Pd$_{6}$Cu$_{5}$N [#71]; ML-r2SCAN; plasma energy 3.68 eV
PbSeO$_{3}$ (lead selenite) [#14]; ML-r²SCAN0; estimated band gap 5.68 eV
Sc$_{2}$PbS [#194], (11$\bar{2}$8) face; ML-r²SCAN+rVV10; work function φ 3.62 eV
Be$_{9}$Sc$_{2}$N$_{8}$ [#194]; ML-r2SCAN (remark: without LO-TO splitting); highest-frequency Γ mode without LO–TO splitting 980 cm^-1
YCu2ScTe4 [I-42m]; ML-r²SCAN+rVV10; enthalpy of formation -0.82 eV atom⁻¹
ordered Mg$_{0.5}$Zn$_{2.5}$As$_{2}$ [#110]; ML-r²SCAN+rVV10, averaged at 300 K; average hole effective mass 0.41 m₀
Ca5Si2N6 [C2/m], Li on Ca's site; ML-HSE06 (remark: further charges may be stable); acceptor level (0/−) above E$_{v}$ 0.35 eV
Fe$_{2}$Ga$_{5}$ [#127]; ML-r2SCAN; G 57 GPa
La$_{3}$AgO$_{5}$ [#8]; ML-r2SCAN; static k value 17.5
CuAlW2O8 [C2/c], Ca on Al's site, in the growth that favours it most; ML-r²SCAN with HSE06 band edges (remark: further charges may be stable); defect formation energy at mid-gap 0.95 eV
LaNiO2(O2) [P-1], O migration by the vacancy mechanism, charge: -2, path: the easiest; ML-r²SCAN on a learned potential's paths; E$_{mig}$ 0.90 eV
a-Ga$_{16}$Si$_{7}$As$_{43}$Te$_{34}$ (at.%); an ML model of a learned potential; specific mass 4.90 g/cm³